These calculated values have been blurred a little, so none is exact

| crystal | case | method | remark | result |
|---|---|---|---|---|
| 4H-SiC | O interstitial with a single Cl atom replacing C as its nearest neighbour | approximate HSE06 | - | binding energy of the complex formed via Cl_C(+1) + O_i(-2) → Cl_C–O_i(-1) 2.42 eV |
| monoclinic HfO2 | W_Hf substitution next to a V_Hf vacancy | approximate HSE06 | the host may rearrange around W_Hf–v_Hf(+1); W_Hf–v_Hf can rearrange into a lower defect | energy of the +1/-2 transition below the conduction band bottom 4.12 eV |